# Predictions of a model fitted to DFT for known or invented materials (not first-principles results)

Mg9Zr2Zn13Cu3Au12 in Pmmm
functional: ML-r2SCAN meta-GGA
total density of states (TDOS) at E_F: 0.324 per eV per atom

Sr4PdRuPt2O12 in C2/m
functional: ML-r2SCAN meta-GGA
transport spin polarization P_t: 4 %

CaNi6W2 in I-4m2
functional: ML-r2SCAN meta-GGA
unscreened Drude plasma energy: 3.04 eV

Rb2KZrOF5 in I4mm
functional: ML-r2SCAN meta-GGA
in-plane (ab) hole effective mass: 7.8 m₀

Cd3BeON2 in P4/mmm
functional: ML-HSE06 hybrid DFT
V/N: 13.5 Å^3/atom

LuAuZn2 in Fm-3m
functional: ML-r2SCAN meta-GGA
reflectivity (450 nm): 50.7 %

Sr2AgAu3Sn4 in P-4m2
functional: ML-r2SCAN meta-GGA
reflectivity (450 nm): 45.5 %

SrLaCuSe2S in Cmcm
functional: ML-r²SCAN+rVV10
largest gap in the vibrational density of states (VDOS): 10 cm⁻¹

CoNi2InC in P4/mmm
functional: ML-r2SCAN meta-GGA
V/N: 11.3 Å^3/atom

HAg5Br6 in P-3m1
functional: ML-r²SCAN+D4
magnetization M: 0.000 μ_B/atom

TbBiSe in Pnma
functional: ML-r2SCAN meta-GGA
θ_D (from mean phonon frequency): 202 K

CuHg2AlSe4 in I-4, neutral mercury monovacancy, Hg-rich
functional: ML-r²SCAN+rVV10
change in net magnetic moment: 0.00 μ_B

Ca7Bi4O in C2/m
functional: ML-r²SCAN+rVV10
Poisson's ratio: 0.273

Cs8MgHg7Sb8 in Pbca
functional: ML-HSE06 hybrid DFT
estimated smallest same-k valence-to-conduction gap with SOC: 1.28 eV

InScO2S in P21/m
functional: ML-r2SCAN meta-GGA
crystal density: 4.58 g/cm^3

Hf3CuSi11Au8F6 in C2
functional: ML-r2SCAN meta-GGA
average interband dielectric loss factor ε″ over the 800–2500 nm band: 17.0